ML estimates for real and hypothetical materials:

Within ML-GGA-PBEsol, tetragonal CaTh7Ta7CrAsSe7 [P4/nmm] is found to have a formation energy of -0.98 eV/atom.